Machine-learning estimates, not calculations

Q: What does ML-predicted r2SCAN+rVV10 give for Fm-3m LaMg3(110) on Pnma ThSe2(100) (remark: this method failed a lab check: work of separation)?
A: The work of separation is 1.2 J/m².

Q: What does ML-predicted r2SCAN+rVV10 give for P4/mmm CuAu(101) on Pmmn Ag3Sn(021)?
A: The work of separation is 1.95 J/m².